Surrogate-model predictions

[ML-predicted r2SCAN+rVV10] monoclinic NbTe2(10-1) with an orthorhombic Co2Si(100) overlayer: work of separation (WoS) = 2.25 J m⁻²
[ML-predicted r2SCAN+rVV10] P4/mmm MnIr(112) on Im-3m Mo(100): work of separation (WoS) = 4.65 J m⁻²
[ML-predicted r2SCAN+rVV10] Fm-3m Cu(111) on P63/mcm Y5Si3(10-10): work of separation (WoS) = 2.91 J m⁻²
[ML-predicted r2SCAN+rVV10] tetragonal Cu2CdSiTe4(001) with a cubic AlP(100) overlayer: work of separation (WoS) = 0.8 J m⁻²